Throughout this document, values are a machine-learned model's estimates of what the named functional would produce, not calculations or measurements. Some random noise has been added.

We report the ML-estimated HSE06 hybrid DFT association energy (> 0 is attractive) for neutral defects for a pair made of a Bi atom occupying a S lattice site and an Au interstitial defect in tungstenite (WS₂) (P6₃/mmc) as 0.2 eV.
For a system consisting of Fe on Si's site next to Nb on Si's site in zinc-blende SiGe (F-43m, an ordered alloy), the ML-estimated HSE06 hybrid DFT binding energy (positive if they attract) (between neutral defects) is about 1.4 eV.
What does ML-estimated HSE06 hybrid DFT give for the binding energy (positive if they attract) (between neutral defects) of a pair made of substitutional ruthenium on the silicon site and substitutional hafnium on the zirconium site in zircon (ZrSiO4)? about 0.8 eV.
According to ML-estimated r2SCAN meta-GGA, the interface segregation energy (referenced to the dopant inside the semiconductor, negative if the best interface site attracts it) for the W_i defect at the interface that Si(111) forms with Ti3Ga (remark: an idealized interface) equals -2.22 eV.
Within the ML-estimated r2SCAN meta-GGA approximation, the bulk-to-interface segregation energy for a single titanium interstitial where Pb (fcc) meets Si(001) (remark: an idealized interface) takes the value -0.7 eV.
For a system consisting of Ba(Si)-Cd(Ge) in zinc-blende SiGe (an ordered alloy), the ML-estimated HSE06 hybrid DFT binding energy (positive if they attract) (between neutral defects) is about 1.66 eV.
Modelling Mg(0001) on TiN(001) with 1.1e15 fluorine atoms per square centimetre trapped beneath the film (remark: this method has passed no lab check, and failed one on pairs that react) with ML-estimated r2SCAN+rVV10, one finds that the relaxed film-substrate work of separation is 0.9 J m⁻².
Q: What is the ML-estimated r2SCAN meta-GGA segregation energy (best interface site versus semiconductor bulk, negative values favour pile-up) for interstitial silver at the interface of Si(001) with an overlayer of amorphous In0.9P0.1O1.6 (remark: an idealized interface; a learned potential made the glass)? A: about -1.4 eV.
For the Na(110)/TaB(111) stack with 2.5 atoms of sulfur per square nanometre between the layers (remark: not checked against measurements), we find the ML-estimated r2SCAN meta-GGA relaxed work of separation (impurity left on the energetically preferred surface) to be 1.5 J m⁻².
For the separation energy per unit area (after relaxation, impurity kept on the side that minimizes the energy) for Pt(001) on Pd-terminated PdCoO2(0001) with 4.9e14 boron atoms per square centimetre between them (remark: this method has passed no lab check, and failed one on pairs that react), the ML-estimated r2SCAN+rVV10 value is 4.6 J m⁻².
The ML-estimated r2SCAN+rVV10 prediction for the work of adhesion (energy per area to part the interface into relaxed surfaces, leaving the impurity where the energy is lower) of Sb(0001) bonded to CoSi(001) with 2.00 ML of magnesium in between (remark: this method has passed no lab check, and failed one on pairs that react) is 1.5 J m⁻².
With ML-estimated HSE06 hybrid DFT, the Eb (positive means attraction) for neutral defects for the Pt(Ge)–B(Si) center in zinc-blende SiGe (modeled as an ordered alloy) is 0.0 eV.
At the ML-estimated HSE06 hybrid DFT level, the pair binding energy (energy cost of separating the pair) for neutral defects for F on Ge's site next to Re on Ge's site in zinc-blende SiGe (F-43m, an ordered alloy) is 1.15 eV.
In the ML-estimated HSE06 hybrid DFT description of the complex formed by silver at a substitutional site and bismuth at a substitutional site in diamond-cubic germanium, the Eb for neutral pair from neutral constituents (positive if bound) is 1.3 eV.
In ML-estimated HSE06 hybrid DFT, the E_bind for neutral pair from neutral constituents (positive if bound) associated with a sodium interstitial defect neighboring a platinum interstitial defect in ordered Hf₀.₅Zr₀.₅O₂ (Pc, No. 7, ordered alloy) is 1.2 eV.
For the segregation energy (energy change on moving the dopant from inside the semiconductor to its most stable interface site) for the tungsten interstitial in the interfacial region of amorphous Al0.7Ca0.3O1.35/SiGe3(001) (remark: an idealized interface; a learned potential made the glass), the ML-estimated r2SCAN meta-GGA value is about -1.16 eV.
